Predictions of a model fitted to DFT for real and hypothetical materials:

Calculations on a neutral silicon monovacancy (V_Si) in Zr4InSi (P4/mcc) (in the silicon-rich limit) with ML-DFT-r2SCAN yield a formation energy of 3.34 eV. Calculations on a neutral manganese monovacancy (V_Mn) in Mn2CrTe6 (P21/m) (in the manganese-rich limit) with ML-DFT-r2SCAN yield a formation energy of 2.17 eV. With ML-DFT-r2SCAN, we obtain for a neutral copper monovacancy (V_Cu) in LiCuSe2 (P4/mbm) (in the copper-rich limit) a formation energy of 1.01 eV. With ML-DFT-r2SCAN, we obtain for a neutral oxygen monovacancy (V_O) in BaBi4O7 (Pnma) (in the oxygen-rich limit) a formation energy of 2.99 eV. Calculations on a neutral boron monovacancy (V_B) in Ni4B9N9Br8 (P3m1) (in the boron-rich limit) with ML-DFT-r2SCAN yield a formation energy of 6.51 eV. Calculations on a neutral P vacancy in BeP (Cmcm) (P-rich) with ML-DFT-r2SCAN yield a formation energy of 2.11 eV. Calculations on a neutral indium monovacancy (V_In) in LiIn6Au12 (R-3) (in the indium-rich limit) with ML-DFT-r2SCAN yield a formation energy of 0.70 eV. Calculations on a neutral V vacancy in V2Mo2O11 (P-1) (V-rich) with ML-r²SCAN+U yield a formation energy of 11.09 eV. With ML-r²SCAN+rVV10, we obtain for a neutral bismuth monovacancy (V_Bi) in Ca2MgBeBi4 (I-4m2) (in the bismuth-rich limit) a formation energy of 0.82 eV. Calculations on a neutral O vacancy in NbSbO5 (C2/c) (O-rich) with ML-DFT-r2SCAN yield a formation energy of 2.86 eV. Calculations on a neutral gallium monovacancy (v_Ga) in Al2V5Ga3O20 (Ama2) (in the gallium-rich limit) with ML-DFT-r2SCAN yield a formation energy of 9.28 eV. With ML-r²SCAN+rVV10, we obtain for a neutral iodine monovacancy (V_I) in AgBI4 (Cmcm) (in the iodine-rich limit) a formation energy of 1.98 eV.